Estimated by a model fitted to DFT

- MAX-phase Ti2GaN(0001)/orthorhombic diniobium carbide (100) junction: ML-r2SCAN+rVV10 work of separation 3.6 J/m²
- cubic rhodium silicide (111)/hexagonal chromium aluminum carbide (0001) junction: ML-r2SCAN+rVV10 work of separation 4.5 J/m²